Output of a DFT surrogate for possibly hypothetical materials (not simulated directly).

With ML-r²SCAN, we obtain for a neutral Ti vacancy in Ti8Cd3W6N15 (R-3) (Ti-rich) a formation energy of 2.99 eV.
Calculations on a neutral Na vacancy in Na2CaTaAs3 (Pnma) (Na-rich) with ML-r²SCAN yield a formation energy of 1.93 eV.
Calculations on a neutral C vacancy in Co3NpAc2C3 (No. 12) (C-rich) with ML-r²SCAN yield a formation energy of 1.75 eV.
With ML-r²SCAN+rVV10, we obtain for a neutral S vacancy in K6Np2ZnGeS10 (I-4) (S-rich) a formation energy of 2.12 eV.
Calculations on a neutral Sb vacancy in SrSb4Pt5 (No. 123) (Sb-rich) with ML-r²SCAN yield a formation energy of 0.54 eV.
With ML-r²SCAN+rVV10, we obtain for a neutral Sb vacancy in BaAgInSb2 (I4mm) (Sb-rich) a formation energy of 0.77 eV.
Calculations on a neutral Au vacancy in Ca5Pt4Au (P4/mmm) (Au-rich) with ML-r²SCAN yield a formation energy of 1.04 eV.
With ML-r²SCAN, we obtain for a neutral O vacancy in MoCrLa3O6S3 (No. 176) (O-rich) a formation energy of 4.81 eV.
With ML-r²SCAN, we obtain for a neutral O vacancy in MoCrO6 (No. 143) (O-rich) a formation energy of 1.59 eV.
With ML-r²SCAN+rVV10, we obtain for a neutral Ge vacancy in Ge9As2P4Se18 (No. 74) (Ge-rich) a formation energy of -0.18 eV.
With ML-r²SCAN+rVV10, we obtain for a neutral Hg vacancy in ZnHgTe2 (No. 115) (Hg-rich) a formation energy of 1.25 eV.
With ML-r²SCAN, we obtain for a neutral Na vacancy in NbNaS3 (No. 62) (Na-rich) a formation energy of 3.31 eV.
With ML-r²SCAN+rVV10, we obtain for a neutral Cl vacancy in CsZr6NCl14 (Cmce) (Cl-rich) a formation energy of 4.31 eV.
With ML-r²SCAN+U, we obtain for a neutral O vacancy in V2SrO5 (No. 59) (O-rich) a formation energy of 4.65 eV.
With ML-r²SCAN, we obtain for a neutral Fe vacancy in FePd3Ba4 (No. 229) (Fe-rich) a formation energy of -0.23 eV.
Calculations on a neutral Tl vacancy in Tl5Th3 (No. 63) (Tl-rich) with ML-r²SCAN yield a formation energy of 1.09 eV.
Calculations on a neutral O vacancy in CuTi4O2 (No. 164) (O-rich) with ML-r²SCAN yield a formation energy of 5.64 eV.
Calculations on a neutral Zn vacancy in Zn6La2Ge3 (No. 189) (Zn-rich) with ML-r²SCAN yield a formation energy of 0.40 eV.
With ML-r²SCAN+rVV10, we obtain for a neutral Bi vacancy in Mg2ZnBi2 (Ibam) (Bi-rich) a formation energy of 1.60 eV.
Calculations on a neutral O vacancy in Nb3VP6O24 (No. 1) (O-rich) with ML-r²SCAN+U yield a formation energy of 4.35 eV.
Calculations on a neutral Sb vacancy in Al7InSb8 (No. 216) (Sb-rich) with ML-r²SCAN yield a formation energy of 3.56 eV.
Calculations on a neutral In vacancy in InBi2P2Rh3 (No. 139) (In-rich) with ML-r²SCAN yield a formation energy of 0.88 eV.
Calculations on a neutral Te vacancy in FeSc4Te (No. 15) (Te-rich) with ML-r²SCAN+rVV10 yield a formation energy of 4.06 eV.
With ML-r²SCAN, we obtain for a neutral Ge vacancy in SnCs2Ge3O9 (No. 176) (Ge-rich) a formation energy of 9.28 eV.